Learned estimates of DFT results for real and hypothetical materials (not calculations)

ML-HSE06 on a learned potential's paths predicts that La diffusion via vacancies in lanthanum oxide (La<sub>2</sub>O<sub>3</sub>) (Ia-3, cubic) (ion charge: 3, path: the easiest) has an activation energy for migration of 2.1 eV.
ML-HSE06 on a learned potential's paths gives Ba migration by the vacancy mechanism in BaSc2(SO3)4 (P-1) (charge: 2, path: the easiest) an activation energy for migration of 1.2 eV.
ML-r2SCAN+U on a learned potential's paths gives Ra diffusion via vacancies in radium nickel oxide (RaNiO<sub>3</sub>) (P6<sub>3</sub>/mmc, hexagonal) (ion charge: 2, path: the easiest) an activation energy for migration of 2.6 eV.
ML-HSE06 on a learned potential's paths gives Cu migration by the interstitial mechanism in CuHf2O5 (Cmcm) (charge: 2, path: the easiest) an activation energy for migration of 0.7 eV.
ML-r2SCAN on a learned potential's paths gives As<sub>i</sub> diffusion in AsPO<sub>4</sub> (R3, rhombohedral) (ion charge: 2, path: the easiest) an activation energy for migration of 0.5 eV.
ML-r2SCAN on a learned potential's paths gives Ba diffusion via vacancies in barium gold germanide (BaAu<sub>3</sub>Ge) (P4/nmm, tetragonal) (path: the easiest) an activation energy for migration of 1.5 eV.
ML-r2SCAN on a learned potential's paths gives Ge<sub>i</sub> diffusion in molybdenum germanide (MoGe<sub>2</sub>) (R-3m, rhombohedral) (path: the easiest) an activation energy for migration of 0.3 eV.
ML-r2SCAN on a learned potential's paths gives Pd<sub>i</sub> diffusion in Zn<sub>2</sub>InPdPt<sub>2</sub> intermetallic (P2/m, monoclinic) (path: the easiest) an activation energy for migration of 0.6 eV.
ML-HSE06 on a learned potential's paths predicts that O diffusion via vacancies in indium tungsten oxide (In<sub>6</sub>WO<sub>12</sub>) (R-3, rhombohedral) (ion charge: -2, path: the easiest) has an activation energy for migration of 0.9 eV.
ML-r2SCAN+rVV10 on a learned potential's paths gives Cs<sub>i</sub> diffusion in cesium sulfide (Cs<sub>2</sub>S<sub>3</sub>) (Cmc2<sub>1</sub>, orthorhombic) (ion charge: 1, path: the easiest) an activation energy for migration of 0.2 eV.
ML-HSE06 on a learned potential's paths predicts that Zn<sub>i</sub> diffusion in zinc indium oxide (ZnIn<sub>2</sub>O<sub>4</sub>) (Imma, orthorhombic) (ion charge: 2, path: the easiest) has an activation energy for migration of 0.3 eV.
ML-r2SCAN+rVV10 on a learned potential's paths predicts that Ga<sub>i</sub> diffusion in Ga<sub>4</sub>Sb<sub>3</sub>P (P-43m, cubic) (ion charge: 3, path: the easiest) has an activation energy for migration of 0.7 eV.
ML-HSE06 on a learned potential's paths gives oxygen diffusion via vacancies in RbK2Ho(PO4)2 (P-3m1) (ion charge: -2, path: the easiest) an activation energy for migration of 0.5 eV.
ML-r2SCAN on a learned potential's paths gives Ni<sub>i</sub> diffusion in Sc<sub>6</sub>MnNi intermetallic (P-4, tetragonal) (path: the easiest) an activation energy for migration of 0.7 eV.
ML-r2SCAN on a learned potential's paths gives Mg<sub>i</sub> diffusion in magnesium tin oxide (MgSnO<sub>3</sub>) (R-3, rhombohedral) (ion charge: 2, path: the easiest) an activation energy for migration of 2.6 eV.
ML-r2SCAN on a learned potential's paths gives Sr diffusion via vacancies in CdSr<sub>2</sub>TeO<sub>6</sub> (P2<sub>1</sub>/c, monoclinic) (ion charge: 2, path: the easiest) an activation energy for migration of 2.7 eV.
ML-r2SCAN+U on a learned potential's paths gives La diffusion via vacancies in lanthanum gallium oxide (LaGaO<sub>4</sub>) (C2/c, monoclinic) (ion charge: 3, path: the easiest) an activation energy for migration of 2.2 eV.
ML-r2SCAN on a learned potential's paths gives Al<sub>i</sub> diffusion in indium aluminum arsenide (In<sub>3</sub>AlAs<sub>4</sub>) (P-43m, cubic) (ion charge: 3, path: the easiest) an activation energy for migration of 1.3 eV.
ML-r2SCAN+rVV10 on a learned potential's paths predicts that Zn<sub>i</sub> diffusion in Zn<sub>2</sub>TeO<sub>3</sub>Cl<sub>2</sub> (Pccn, orthorhombic) (ion charge: 2, path: the easiest) has an activation energy for migration of 0.7 eV.
ML-r2SCAN on a learned potential's paths predicts that O diffusion via vacancies in lead oxide (PbO<sub>2</sub>) (P4<sub>2</sub>/mnm, tetragonal) (ion charge: -2, path: the easiest) has an activation energy for migration of 0.8 eV.
ML-r2SCAN+U on a learned potential's paths predicts that Pb migration by the interstitial mechanism in PbNiO3 (P63/mmc) (charge: 2, path: the easiest) has an activation energy for migration of 0.7 eV.
ML-r2SCAN on a learned potential's paths gives Si<sub>i</sub> diffusion in strontium copper aluminum silicide (Sr<sub>2</sub>Cu<sub>4</sub>AlSi<sub>3</sub>) (P-4m2, tetragonal) (path: the easiest) an activation energy for migration of 0.5 eV.
ML-r2SCAN on a learned potential's paths predicts that As migration by the interstitial mechanism in LaInAs (P63/mmc) (path: the easiest) has an activation energy for migration of 0.6 eV.
ML-HSE06 on a learned potential's paths gives K diffusion via vacancies in potassium aluminum oxide (K<sub>8</sub>Al<sub>2</sub>O<sub>7</sub>) (Pa-3, cubic) (ion charge: 3, path: the easiest) an activation energy for migration of 0.4 eV.